Surrogate-model predictions

- cubic VH2(110) on tetragonal MoO2(001): surrogate r2SCAN+rVV10 work of separation per unit area 2.46 J/m2
- trigonal Er2O2Se(0001) on tetragonal Cs2HgO2(101): surrogate r2SCAN+rVV10 work of separation per unit area 0.22 J/m2
- cubic K(111) on tetragonal CoPt(100): surrogate r2SCAN+rVV10 work of separation per unit area 1.84 J/m2
- orthorhombic Cu3Al(001) on monoclinic TaTe2(20-1): surrogate r2SCAN+rVV10 work of separation per unit area 0.96 J/m2
- hexagonal ScB2(0001) on orthorhombic Nb3B4(001): surrogate r2SCAN+rVV10 work of separation per unit area 5.53 J/m2
- Os(0001) coating on Li2O(110) (antifluorite structure): surrogate r2SCAN+rVV10 (remark: this method failed a lab check: a work of adhesion's change between two substrates) interface separation energy 1.39 J/m2
- rhombohedral RbHoS2(10-11) on tetragonal CaHBr(001): surrogate r2SCAN+rVV10 work of separation per unit area 0.17 J/m2
- trigonal Ti2O(0001) on cubic BN(110): surrogate r2SCAN+rVV10 (remark: this method failed a lab check: work of separation) work of separation per unit area 3.95 J/m2
- hexagonal Sr(10-10) on cubic Al(100): surrogate r2SCAN+rVV10 work of separation per unit area 1.47 J/m2
- orthorhombic Ba2PdF6(100) on cubic ZrCoBi(100): surrogate r2SCAN+rVV10 work of separation per unit area 1.55 J/m2
- orthorhombic Pd2B(101) on hexagonal Hf(10-10): surrogate r2SCAN+rVV10 work of separation per unit area 4.58 J/m2
- Cmcm CaAg(001) on Pm-3m MgAu(111): surrogate r2SCAN+rVV10 work of separation per unit area 1.83 J/m2
- cubic HoS(100) on orthorhombic Ba3GeO(010): surrogate r2SCAN+rVV10 (remark: this method failed a lab check: work of separation) work of separation per unit area 0.92 J/m2
- Pm-3m PdCu3(110) on I-42d SiO2(110): surrogate r2SCAN+rVV10 (remark: this method failed a lab check: work of separation) work of separation per unit area 1.51 J/m2
- tetragonal Nb3B2(110) on cubic Mo(110): surrogate r2SCAN+rVV10 work of separation per unit area 6.63 J/m2
- Nb(110) coating on Si2N2O(110) (sinoite structure): surrogate r2SCAN+rVV10 (remark: this method failed its lab check) interface separation energy 2.56 J/m2
- hexagonal NbSe2(0001) on tetragonal InBi(001): surrogate r2SCAN+rVV10 work of separation per unit area 0.41 J/m2
- hexagonal Ru(10-11) on tetragonal CoF2(101): surrogate r2SCAN+rVV10 (remark: this method failed a lab check: work of separation) work of separation per unit area 1.29 J/m2
- cubic Cu3Au(100) on tetragonal Hf3Ge2(110): surrogate r2SCAN+rVV10 work of separation per unit area 3.93 J/m2
- cubic Cu15Si4(110) on cubic K(110): surrogate r2SCAN+rVV10 work of separation per unit area 1.23 J/m2
- hexagonal TaGe2(10-10) on hexagonal ZrNi3(10-11): surrogate r2SCAN+rVV10 work of separation per unit area 4.09 J/m2
- hexagonal Nb3S4(10-10) on orthorhombic La3TaO7(001): surrogate r2SCAN+rVV10 (remark: this method failed a lab check: work of separation) work of separation per unit area 1.42 J/m2
- I4/m Nb21S8(100) on P3121 Se(10-10): surrogate r2SCAN+rVV10 (remark: this method failed a lab check: work of separation) work of separation per unit area 2.8 J/m2
- hexagonal Pt2B(10-10) on rhombohedral CaSnF6(01-12): surrogate r2SCAN+rVV10 (remark: this method failed a lab check: work of separation) work of separation per unit area 0.64 J/m2
- Ga(010) coating on HfO2(210) (polar orthorhombic hafnia structure): surrogate r2SCAN+rVV10 (remark: this method failed a lab check: a work of adhesion's change between two substrates) interface separation energy 0.93 J/m2
- hexagonal Ho(10-11) on cubic TmTl(110): surrogate r2SCAN+rVV10 work of separation per unit area 2.09 J/m2
- cubic LaPt2(111) on tetragonal Hf2Ge(112): surrogate r2SCAN+rVV10 work of separation per unit area 3.32 J/m2
- tetragonal HfO2(100) on cubic K3OI(100): surrogate r2SCAN+rVV10 work of separation per unit area 1.68 J/m2
- hexagonal Lu(10-11) on cubic MgO(100): surrogate r2SCAN+rVV10 (remark: this method failed a lab check: work of separation) work of separation per unit area 0.93 J/m2
- Cmcm TaB(010) on Fd-3m TiW(110) [bcc (110)]: surrogate r2SCAN+rVV10 work of separation per unit area 5.85 J/m2
- cubic ZnSe(100) on cubic MgO(100): surrogate r2SCAN+rVV10 work of separation per unit area 0.67 J/m2
- tetragonal Ba2HfS4(001) on cubic CaO(100): surrogate r2SCAN+rVV10 work of separation per unit area 0.48 J/m2